Learned estimates of DFT results for possibly hypothetical materials (not calculations)

ML-r2SCAN gives Ca8Ge7MoO24 (space group P-1) a hole effective mass of 10.8 mₑ. ML-r2SCAN+U+rVV10 gives CsKMnI4 (space group P21/m) a hole effective mass of 1.47 mₑ. ML-r2SCAN gives Ca2ZnAs2 (space group P21/c) a hole effective mass of 0.50 mₑ. ML-HSE06 with spin-orbit coupling where it matters, averaged at 300 K, over all directions predicts that ZnAlAsS (space group R3m) (carriers: holes) has an average hole effective mass (HSE06) of 0.46 mₑ. ML-r2SCAN+rVV10 gives BaPa2Te6 (space group P-31m) a hole effective mass of 1.39 mₑ. ML-r2SCAN+rVV10 predicts that Y5AgSe8 (space group P-1) has a hole effective mass of 0.89 mₑ. ML-r2SCAN+rVV10 predicts that NaLaSi2Te2O12 (space group P312) has a hole effective mass of 7.5 mₑ. ML-r2SCAN+U predicts that Ba2CoO3F (space group P4/nmm) has a hole effective mass of 1.37 mₑ. ML-r2SCAN predicts that Dion–Jacobson CsNdTa2O7 (space group P4/mmm) has a hole effective mass of 2.86 mₑ. ML-r2SCAN+U gives Rb2CoMn3O8 (space group C2/m) a hole effective mass of 3.9 mₑ. ML-r2SCAN+rVV10 predicts that Zn4In2WS3O8 (space group P1) has a hole effective mass of 2.74 mₑ. ML-r2SCAN+rVV10 predicts that Rb2TcI4Br2 (space group I4/mmm) has a hole effective mass of 0.99 mₑ. ML-r2SCAN gives Sr4ScAlIn2O10 (space group Cmc21) a hole effective mass of 2.99 mₑ. ML-r2SCAN+rVV10 gives SrLaSbS4 (space group Pnma) a hole effective mass of 1.13 mₑ. ML-r2SCAN+rVV10 predicts that NaNpAgBr3Cl3 (space group P-1) has a hole effective mass of 6.1 mₑ. ML-r2SCAN predicts that BaRhTeO6 (space group P312) has a hole effective mass of 4.7 mₑ.